Machine-learning estimates, not calculations

Pt (111)/Mo-terminated SrMoO3 (001) by ML-r2SCAN+rVV10 (remark: this method has passed no lab check, and failed one on pairs that react) => reversible work per unit area to separate the interface into two free surfaces 2.43 J/m^2
Pd (111)/Ti3InN (110) by ML-r2SCAN+rVV10 => work per unit area to separate the interface into two free surfaces 5.12 J/m^2
Ibam V6Si5(110) on Pm-3m FeNi3(111) by ML-r2SCAN+rVV10 => work per unit area to separate the interface into two free surfaces 4.71 J/m^2
CaZrO3 (001)/Ba3Nb2O8 (01-12) by ML-r2SCAN+rVV10 => work per unit area to separate the interface into two free surfaces 1.31 J/m^2
Fm-3m ThN(100) on Pm-3m SrMnO3(100) by ML-r2SCAN+rVV10 (remark: this method failed a lab check: work of separation) => work per unit area to separate the interface into two free surfaces 4.59 J/m^2
PaN (111)/NiSi (111) by ML-r2SCAN+rVV10 => work per unit area to separate the interface into two free surfaces 4.25 J/m^2
Nd (0001)/SiO2 (101) [I-42d] by ML-r2SCAN+rVV10 (remark: this method failed a lab check: work of separation) => work per unit area to separate the interface into two free surfaces 2.67 J/m^2
Pnma NiSi(001) on P4/mmm TiAl(001) by ML-r2SCAN+rVV10 => work per unit area to separate the interface into two free surfaces 4.71 J/m^2
TaB2 (0001)/YScO3 (001) by ML-r2SCAN+rVV10 (remark: this method failed a lab check: work of separation) => work per unit area to separate the interface into two free surfaces 2.37 J/m^2
PrMg2 (111)/YbIn (111) by ML-r2SCAN+rVV10 => work per unit area to separate the interface into two free surfaces 1.99 J/m^2
TaNi3 (001)/Pd4Se (100) by ML-r2SCAN+rVV10 => work per unit area to separate the interface into two free surfaces 3.99 J/m^2
Pd (111)/MgF2 (101) by ML-r2SCAN+rVV10 (remark: this method failed a lab check: a work of adhesion's change between two substrates) => reversible work per unit area to separate the interface into two free surfaces 0.61 J/m^2
TbTe (100)/cubic GaN (100) by ML-r2SCAN+rVV10 (remark: this method failed a lab check: work of separation) => work per unit area to separate the interface into two free surfaces 2.81 J/m^2
TbMg (100)/LaCuO3 (01-12) by ML-r2SCAN+rVV10 => work per unit area to separate the interface into two free surfaces 7.3 J/m^2
Ni3Sn4 (100)/Ag (110) by ML-r2SCAN+rVV10 => work per unit area to separate the interface into two free surfaces 2.26 J/m^2
Tl (0001)/HfSiO4 (100) by ML-r2SCAN+rVV10 (remark: this method failed a lab check: a work of adhesion's change between two substrates) => reversible work per unit area to separate the interface into two free surfaces 0.49 J/m^2
Im-3m Cr(110) on Pnma SnS(100) by ML-r2SCAN+rVV10 (remark: this method failed a lab check: work of separation) => work per unit area to separate the interface into two free surfaces 2.12 J/m^2
ZrIr3 (100)/AlB2-type YSi2 (10-10) by ML-r2SCAN+rVV10 => work per unit area to separate the interface into two free surfaces 6.63 J/m^2
NiB (110)/Zr5Si3 (10-10) by ML-r2SCAN+rVV10 => work per unit area to separate the interface into two free surfaces 3.97 J/m^2
tetragonal MoO2 (101)/TiAl (110) by ML-r2SCAN+rVV10 => work per unit area to separate the interface into two free surfaces 3.14 J/m^2
P-43m Cu3TaS4(110) on P4mm BaTiO3(110) by ML-r2SCAN+rVV10 => work per unit area to separate the interface into two free surfaces 1.03 J/m^2
ThGe (100)/LaRh (001) by ML-r2SCAN+rVV10 => work per unit area to separate the interface into two free surfaces 2.06 J/m^2
P4/mmm TaRu(110) on P42/mnm IrO2(101) by ML-r2SCAN+rVV10 => work per unit area to separate the interface into two free surfaces 5.14 J/m^2
Ir2Si (001)/AgLaOS (001) by ML-r2SCAN+rVV10 (remark: this method failed a lab check: work of separation) => work per unit area to separate the interface into two free surfaces 1.88 J/m^2
Pm-3m NdCd(110) on P-3m1 Ta2C(0001) by ML-r2SCAN+rVV10 => work per unit area to separate the interface into two free surfaces 3.1 J/m^2
Im-3m Mo(110) on Fm-3m Li2O(111) by ML-r2SCAN+rVV10 (remark: this method failed a lab check: work of separation) => work per unit area to separate the interface into two free surfaces 0.71 J/m^2
TiB2 (0001)/Ti3B4 (001) by ML-r2SCAN+rVV10 => work per unit area to separate the interface into two free surfaces 4.65 J/m^2
Sc3InN (100)/Ta (100) by ML-r2SCAN+rVV10 => work per unit area to separate the interface into two free surfaces 2.9 J/m^2
Pm-3m PaIr3(110) on I4/mcm Ni2B(211) by ML-r2SCAN+rVV10 => work per unit area to separate the interface into two free surfaces 4.5 J/m^2
NiSb2 (010)/Cu2HgGeS4 (001) by ML-r2SCAN+rVV10 (remark: this method failed a lab check: work of separation) => work per unit area to separate the interface into two free surfaces 0.62 J/m^2
Ca (110)/Ca2SnO4 (101) by ML-r2SCAN+rVV10 (remark: this method failed a lab check: work of separation) => work per unit area to separate the interface into two free surfaces 1.86 J/m^2
AgMg (110)/Ta2C (01−11) by ML-r2SCAN+rVV10 (remark: this method has passed no lab check, and failed one on pairs that react) => reversible work per unit area to separate the interface into two free surfaces 2.33 J/m^2